Estimates, from a fitted model

For each compound: ML-estimated band gap [electron volts]; ML-estimated rigidity modulus [GPa]; ML-estimated heat of formation [eV per atom]; ML-estimated high-frequency relative permittivity; ML-estimated thermal conductivity [W/m·K]
SnP2O6 is 5.13 26.0 -2.2 3.05 2.64
Te0.8S0.2 is 0.67 13.8 0.00 18.0 1.28
CdGdRbSe3 is 2.71 15.3 -1.5 5.5 1.00
Cs1.94Rb0.06VAgS4 is 1.79 8.0 -1.1 4.41 0.69
Sn2AuI7 is 1.61 6.2 -0.38 6.8 0.403
NaCa4B2.3Bi0.7O9 is 3.96 37.9 -2.8 3.25 1.63
CuFeMo3S8 (P63mc) is 0.67 40.8 -0.79 12.9 3.14
Al2Li2Se6Si is 3.62 18.0 -1.1 4.99 1.81
Ba2O6SeZr is 4.17 52 -2.8 4.05 1.99
Fe3P1.2V0.8O8 is 1.97 44.1 -2.1 3.72 2.60
Bi16Ga2Se14Te15 is 0.35 17.1 -0.28 22.0 0.57
Mg0.6Cd0.4Te is 2.59 12.7 -0.8 5.7 1.93
Cu2MnPbS4 is 1.11 21.2 -0.50 9.5 1.89
Sr0.9Ca0.1Ag6O4 is 1.75 18.0 -0.72 5.8 0.82
GdKSe4Si is 2.81 13.2 -1.4 5.5 0.98
Cl3CsTi is 2.00 10.4 -2.1 2.97 0.79